CaV2NiAg2O8 (P-1), (1-11) surface | ML-DFT-r2SCAN | ionization potential 6.24 eV
BiScHfGeSe6 (P1) | ML-DFT-r2SCAN | formation energy -1.08 eV/atom
LaV6CoC4 (P3m1) | ML-DFT-r2SCAN | predicted band gap 0.00 eV
NaFeF6 (P42nm) | ML-DFT-HSE06 | electronic permittivity 2.32
Mg2Sn7Br3O6F5 (C2/c), for T = 300 K | ML-DFT-r2SCAN | isotopically pure lattice thermal conductivity 1.15 W/(m K)
magnesium silicide MgSi (P-1), (101) surface | ML-RPBE | adsorption energy of CH3 by RPBE 0.45 eV
CaCl2·2H2O (Pbcn) | ML-r2SCAN+rVV10 | predicted band gap 6.08 eV
SrCaCu12Si2Ge2 (P4/mmm), (112) surface | ML-DFT-r2SCAN | work function 4.11 eV
Ag-Ga compound Ag7Ga (Fm-3m), (100) surface | ML-RPBE | adsorption energy of H by RPBE 0.29 eV
Al4Zn6Si3Te6 (I-42d), for T = 300 K | ML-DFT-r2SCAN | isotopically pure lattice thermal conductivity 8.9 W/(m K)
Mo2Fe2N3 (C2/m), (001) surface | ML-DFT-r2SCAN | work function 4.30 eV
yttrium selenide Y4Se7 (P-4m2), neutral missing Se atom (v_Se), Se-rich chemical potentials | ML-DFT-r2SCAN | formation energy 0.83 eV